The numbers that follow are not calculations or measurements: all are machine-learned estimates of what the specified method would give. Some random noise has been added.

Surrogate HSE06 | an extra Ta atom between lattice sites and substitutional Ta on the Si site on neighbouring sites in SiGe | neutral-state binding energy | about 1.7 eV
The value we adopt for the surrogate HSE06 pairing energy (isolated neutral defects minus neutral pair, positive if bound) of a defect pair in silicon with the S_Si substitutional defect next to a single C atom replacing Si is 0.8 eV.
Next is a pair of adjacent defects in GaSb comprising the B_i defect and the Mg_Ga substitutional defect, where surrogate HSE06 puts the binding energy (neutral pair relative to its separate neutral parts, positive if bound) at 0.68 eV.
Estimated relaxed separation energy per unit area for Bi(0001) on C49-type TiSi2(010) with 13.3 atoms/nm² of Cl trapped beneath the film (remark: this method has passed no lab check, and failed one on pairs that react) (surrogate r2SCAN+rVV10): about 0.6 J/m².
In the surrogate HSE06 description of the nearest-neighbour configuration of an interstitial Na atom and the O-on-C substitution in 3C-SiC, the neutral binding energy (referenced to the two isolated neutral defects, positive if pairing is favoured) is 2.3 eV.
In this work, the interface segregation energy (referenced to the dopant inside the semiconductor, negative if the best interface site attracts it) for an extra Mn atom between lattice sites at the interface that Si(001) forms with amorphous La2O3 (remark: an idealized interface; a learned potential made the glass) at the surrogate r2SCAN level is about 0.0 eV.
The relaxed separation work obtained with surrogate r2SCAN for a film of V(110) on orthorhombic perovskite-type LaInO3(100) with H at an areal density of 4.3 nm^-2 at the interface (remark: not checked against measurements) is 2.7 J/m².
[surrogate r2SCAN+rVV10] The interfacial work of separation for the Sn(100)/W5Si3-type Mo5Si3(101) junction incorporating 4.8e14 Ti atoms per square centimetre (remark: this method has passed no lab check, and failed one on pairs that react) is 2.6 J/m2.
In the case of TiAl(101) in contact with ZrO2-ended BaZrO3(001) (cubic perovskite structure) across an interface containing H at 0.71 monolayer coverage (remark: this method failed a lab check: a work of adhesion's change between two substrates), the relaxed separation work from surrogate r2SCAN+rVV10 is 0.9 J/m2.
Method: surrogate r2SCAN; property: dopant segregation energy (best interface site relative to the semiconductor interior, negative if the interface is preferred); structure: Er5Si3 on Si(001) with B occupying one Si site at the interface (remark: an idealized interface); value: about -0.74 eV.
Surrogate r2SCAN+rVV10 predicts the separation energy per unit area (after relaxation, impurity kept on the side that minimizes the energy) for Os(0001) on W-ended tungsten carbide-type WC(0001) with 9.1 atoms/nm² of Cl trapped beneath the film (remark: this method has passed no lab check, and failed one on pairs that react) to be about 0.3 J/m2.
We consider an interface holding a sheet density of 3.4e14 O atoms per cm² between Ba(110) and CuAl2-type Ta2Si(112) (remark: this method has passed no lab check, and failed one on pairs that react), for which the surrogate r2SCAN+rVV10 work of separation (relaxed, with the impurity staying on whichever surface gives the lower energy) is 2.1 J/m².
If surrogate HSE06 is used for Y substituting for Si directly beside Br occupying one Si site in silicon (remark: all defects neutral), the resulting pair binding energy is about 3.4 eV.
Q: What is the surrogate r2SCAN solute segregation energy (energy with the dopant at its preferred interface site less that with it in the semiconductor) for S substituting for Si at the interface of YGa2 (relaxed from COD 1523117) on SiGe(001) (remark: an idealized interface)? A: -2.5 eV.
For one Ni atom in an interstitial position at the Ge(001) face beneath a layer of NbPtSi (relaxed from COD 1522281) (remark: an idealized interface), we find the surrogate r2SCAN minimum segregation energy (interface minus semiconductor interior, at the most favourable site) to be about -1.9 eV.
Surrogate HSE06 | the first-neighbour pair formed by one F atom adsorbed on the sheet and W occupying one Mo site in monolayer MoS2 | neutral-pair binding energy | 1.2 eV
In the surrogate HSE06 description of an interstitial Na atom adjacent to an extra Pt atom between lattice sites in Ge (Fd-3m) (remark: all defects neutral), the pair binding energy is about 0.94 eV.
